These calculated values have been blurred a little, so none is exact.

Note on the Zr_Hf-C_O associate in o-hafnium oxide (Pca2_1): metastable donor ionization energy (+/0) with approximate HSE06 is 2.7 eV.
Q: What is the approximate HSE06 metastable (0/−) charge transition level below the CBM for H_i in diamond cubic silicon (Fd-3m)? A: about 1.04 eV.
The table lists the approximate HSE06 metastable (3−/4−) charge transition level below the CBM for the v_Hf-Si_Hf associate in o-hafnium oxide (Pca2_1) (remark: Si_Hf–v_Hf(-4) may not be converged) as about 4.6 eV.
In approximate HSE06, the metastable (0/−) charge transition level below the CBM associated with N on S's site next to P on S's site in 2H-MoS2 (P63/mmc) is about 0.94 eV.
Checked the approximate HSE06 metastable donor ionization energy (+/0) for the v_O-Sr_Hf associate in monoclinic hafnium oxide (P2_1/c) and got about 5.1 eV.
